Rough figures, taken from calculations and perturbed at random.

We report the approximate HSE06 (Ansatz, unrelaxed) n-SBH change for sample 7 of the interface between amorphous Ti0.50(Si,Ge)0.50 and the underlying Si0.5Ge0.5 with As-for-Ge substitution in the film (site 3, adjacent to 1 Ti and 3 Si) as -0.1 eV.
The approximate r2SCAN (VASP, relaxed) n-SBH change for substitutional P on Si site 4 (5 Ti and 3 Si neighbors) in the film of the amorphous Ti0.50Si0.50/Si contact (sample 14) is about 0.06 eV.
For substitutional B on Si site 8 (7 Ti and 1 Si neighbors) in the film of the amorphous Ti0.50Si0.50/Si contact (sample 1), the n-SBH change at the approximate HSE06 (Ansatz, unrelaxed, k points: 2) level of theory is 0.18 eV.
With approximate r2SCAN (Ansatz, unrelaxed, k points: 4, spin orbit: False), the n-SBH change for B for Si in plane 1 (site 2, with 1 Hf and 3 Si as neighbours) at a contact of amorphous Hf0.50Si0.50 on Si, sample 4 is about 0.08 eV.
At the approximate HSE06 + SOC level, the n-SBH change for substitutional P on Si site 10 (4 Ti and 4 Si neighbors) in the film of the amorphous Ti0.50Si0.50/Si contact (sample 6) is about -0.06 eV.
The entry for a-Ti0.50(Si,Ge)0.50/Si0.5Ge0.5 contact sample #3 with Si-site P (plane 1, site #1, neighbors 1 × Ti, 1 × Ge, 2 × Si) records the approximate HSE06 + SOC n-SBH change as 0.04 eV.
